None of the values below was calculated or measured; each is a machine-learned estimate of what the named method would yield. Some random noise has been added.

The table lists the ML-predicted DFT (r2SCAN) relaxed film-substrate work of separation for the Sn (100)/YF3 (001) junction incorporating 5.7 atoms of F per square nanometre (remark: not checked against measurements) as 0.9 J m⁻².
Evaluating the pair binding energy (isolated defects minus complex) for neutral defects for the ($\mathrm{La_{B}}$–$\mathrm{V_{N}}$) defect complex in hexagonal boron nitride with ML-predicted hybrid DFT (HSE06) gives about 3.5 eV.
ML-predicted DFT (r2SCAN) | one Zn atom in an interstitial position at the junction of amorphous Si0.6Ca0.4O1.16N0.29 and SiGe (001) (remark: an idealized interface; a learned potential made the glass) | best-site segregation energy (interface minus semiconductor interior) | -2.1 eV
The interfacial work of separation for the Ti (0001)/Bi2O3 (-101) interface with C at an areal density of 9.9 nm^-2 (remark: this method failed a lab check: a work of adhesion's change between two substrates), according to ML-predicted r2SCAN+rVV10, is 4.21 J m⁻².
In ML-predicted hybrid DFT (HSE06), the association energy (neutral pair from neutral constituents, positive if bound) associated with a W-on-In substitution paired with a Zr-on-In substitution (W_In–Zr_In) in ZnGaInO4 (P2/m, #10, ordered alloy) is about -0.2 eV.
Checked the ML-predicted hybrid DFT (HSE06) binding energy E<sub>b</sub> (positive = bound) for neutral defects for interstitial Cl paired with a Sc dopant on a La site (Cl<sub>i</sub>–Sc<sub>La</sub>) in A-La<sub>2</sub>O<sub>3</sub> and got 1.01 eV.
If ML-predicted hybrid DFT (HSE06) is used for Zn on Si's site next to interstitial vanadium in diamond cubic Si (Fd-3m), the resulting pairing energy (positive = bound) for neutral pair from neutral constituents is 1.90 eV.
